Estimates, from a fitted model

# ML-estimated band-gap energy [electron volts]; ML-estimated shear modulus μ [GPa]; ML-estimated bulk modulus [GPa]
Zn₀.₂₅Cu₀.₇₅O is 1.6, 38.6, 110
Nd₃In₀.₉Tl₀.₁S₆ is 2.0, 33.3, 74
Si0.9Ge0.1C is 2.9, 188, 220
DyV0.5P0.5O4 is 4.0, 57, 140
Ca₃P₂ (P4₂/nmc, tetragonal) is 1.7, 24.4, 47
Rb₀.₂Na₂.₈MoO₄F (Pnma, orthorhombic) is 4.7, 20.5, 38
K₂FeGe₃Se₇.₉₅O₀.₀₅ (P2₁, monoclinic) is 1.9, 10.6, 21
Na₄IrOs₀.₂₅Ru₀.₇₅O₆ is 0.35, 36.7, 90